Estimates from a network trained on simulations for possibly hypothetical materials

ML-r²SCAN with HSE06's shift run on amorphous Mo64Ga27W9 oxide (remark: a learned potential made the glass; this method failed a lab check) finished: estimated Tauc gap = 4.09 eV
ML-r²SCAN with HSE06's shift run on amorphous Si73Mg23La4 oxide (remark: a learned potential made the glass; this method failed a lab check) finished: estimated Tauc gap = 6.70 eV
ML-r²SCAN with HSE06's shift run on a-La40Ge33Te8Se19 (at.%) (remark: a learned potential made the glass; this method failed a lab check) finished: estimated Tauc gap = 1.84 eV
ML-r²SCAN with HSE06's shift run on a-Zr0.65La0.35O1.61N0.14 (remark: a learned potential made the glass; this method failed a lab check) finished: estimated Tauc gap = 4.07 eV
ML-r²SCAN with HSE06's shift run on a-Ta2O5–GeO2–WO3 (40.8 mol% Ta2O5, 46.5 mol% GeO2, 12.7 mol% WO3) (remark: a learned potential made the glass; this method failed a lab check) finished: estimated Tauc gap = 4.60 eV
ML-r²SCAN with HSE06's shift run on a-Si0.77B0.17Ca0.06O0.38N0.98 (remark: a learned potential made the glass; this method failed a lab check) finished: estimated Tauc gap = 4.68 eV
ML-r²SCAN with HSE06's shift run on a-Ta38Sb13Se16S33 (at.%) (remark: a learned potential made the glass; this method failed a lab check) finished: estimated Tauc gap = 1.98 eV
ML-r²SCAN with HSE06's shift run on a-B2O3–SiO2–ZnO–P2O5 (28.3 mol% B2O3, 55.3 mol% SiO2, 13.2 mol% ZnO, 3.3 mol% P2O5) (remark: a learned potential made the glass; this method failed a lab check) finished: estimated Tauc gap = 6.51 eV
ML-r²SCAN with HSE06's shift run on a-Sb47Se43S10 (at.%) (remark: a learned potential made the glass; this method failed a lab check) finished: estimated Tauc gap = 1.09 eV
ML-r²SCAN with HSE06's shift run on a-Si–La–O–N (33.5 at.% Si, 1 at.% La, 59.6 at.% O and 5.9 at.% N) (remark: a learned potential made the glass; this method failed a lab check) finished: estimated Tauc gap = 6.25 eV
ML-r²SCAN with HSE06's shift run on amorphous Hf63Mg37 oxide (remark: a learned potential made the glass; this method failed a lab check) finished: estimated Tauc gap = 5.60 eV
ML-r²SCAN with HSE06's shift run on a-Hf44Si29Te27 (at.%) (remark: a learned potential made the glass; this method failed a lab check) finished: estimated Tauc gap = 2.05 eV
ML-r²SCAN with HSE06's shift run on a-ZnO–HfO2–WO3–SnO2 (52 mol% ZnO, 25 mol% HfO2, 15 mol% WO3, 8 mol% SnO2) (remark: a learned potential made the glass; this method failed a lab check) finished: estimated Tauc gap = 3.91 eV
ML-r²SCAN with HSE06's shift run on a-Co7Si7Te43S43 (at.%) (remark: a learned potential made the glass; this method failed a lab check) finished: estimated Tauc gap = 0.79 eV
ML-r²SCAN with HSE06's shift run on a-P2O5–CaO–GeO2 (60 mol% P2O5, 24 mol% CaO, 16 mol% GeO2) (remark: a learned potential made the glass; this method failed a lab check) finished: estimated Tauc gap = 6.50 eV
ML-r²SCAN with HSE06's shift run on a-SiO2–La2O3–TiO2 (47.2 mol% SiO2, 24.2 mol% La2O3, 28.6 mol% TiO2) (remark: a learned potential made the glass; this method failed a lab check) finished: estimated Tauc gap = 4.60 eV
ML-r²SCAN with HSE06's shift run on a-Al34Te66 (at.%) (remark: a learned potential made the glass; this method failed a lab check) finished: estimated Tauc gap = 1.31 eV
ML-r²SCAN with HSE06's shift run on a-Al0.72Hf0.17Si0.11O0.66N0.66 (remark: a learned potential made the glass; this method failed a lab check) finished: estimated Tauc gap = 4.17 eV
ML-r²SCAN with HSE06's shift run on amorphous Te80Lu20 oxynitride with 73% N (remark: a learned potential made the glass; this method failed a lab check) finished: estimated Tauc gap = 2.31 eV
ML-r²SCAN with HSE06's shift run on amorphous Ag41Sb4Te25Se30 (remark: a learned potential made the glass; this method failed a lab check) finished: estimated Tauc gap = 0.70 eV
ML-r²SCAN with HSE06's shift run on amorphous Mo69Lu31 oxynitride with 47% N (remark: a learned potential made the glass; this method failed a lab check) finished: estimated Tauc gap = 3.04 eV
ML-r²SCAN with HSE06's shift run on amorphous Ni51Ti27Ge22 oxide (remark: a learned potential made the glass; this method failed a lab check) finished: estimated Tauc gap = 4.17 eV
ML-r²SCAN with HSE06's shift run on amorphous Sn17Se60S23 (remark: a learned potential made the glass; this method failed a lab check) finished: estimated Tauc gap = 1.43 eV
ML-r²SCAN with HSE06's shift run on a-Hf0.53Ti0.31Nb0.16O0.83N0.83 (remark: a learned potential made the glass; this method failed a lab check) finished: estimated Tauc gap = 2.97 eV
ML-r²SCAN with HSE06's shift run on amorphous La62B24Hf14 oxide (remark: a learned potential made the glass; this method failed a lab check) finished: estimated Tauc gap = 5.47 eV
ML-r²SCAN with HSE06's shift run on a-SiO2–SrO–B2O3 (73.7 mol% SiO2, 21.1 mol% SrO, 5.3 mol% B2O3) (remark: a learned potential made the glass; this method failed a lab check) finished: estimated Tauc gap = 6.66 eV
ML-r²SCAN with HSE06's shift run on a-Zr0.38Hf0.38La0.24O1.28N0.4 (remark: a learned potential made the glass; this method failed a lab check) finished: estimated Tauc gap = 3.62 eV
ML-r²SCAN with HSE06's shift run on a-Ta2O5–HfO2–La2O3–TiO2 (26.8 mol% Ta2O5, 38 mol% HfO2, 14.1 mol% La2O3, 21.1 mol% TiO2) (remark: a learned potential made the glass; this method failed a lab check) finished: estimated Tauc gap = 4.56 eV
ML-r²SCAN with HSE06's shift run on amorphous W46Ca33Al21 oxynitride with 40% N (remark: a learned potential made the glass; this method failed a lab check) finished: estimated Tauc gap = 3.57 eV
ML-r²SCAN with HSE06's shift run on a-Si0.72La0.2Ba0.08O1.26N0.38 (remark: a learned potential made the glass; this method failed a lab check) finished: estimated Tauc gap = 5.15 eV
ML-r²SCAN with HSE06's shift run on amorphous As22Se50Te20S8 (remark: a learned potential made the glass; this method failed a lab check) finished: estimated Tauc gap = 1.13 eV
ML-r²SCAN with HSE06's shift run on a-Ta2O5–SiO2–Y2O3 (44.8 mol% Ta2O5, 50.7 mol% SiO2, 4.5 mol% Y2O3) (remark: a learned potential made the glass; this method failed a lab check) finished: estimated Tauc gap = 4.94 eV